Estimates from a network trained on simulations for real and hypothetical materials (not calculations).

monoclinic CuH10C10As2Pd2I (space group C2, no. 5) / ML-r2SCAN+rVV10 and r2SCAN / wavenumber of the highest-lying longitudinal polar phonon: 3125 cm-1
monoclinic MoZr3S6N2 (space group C2/m, no. 12) / ML-r2SCAN meta-GGA / wavenumber of the highest-lying longitudinal polar phonon: 727 cm-1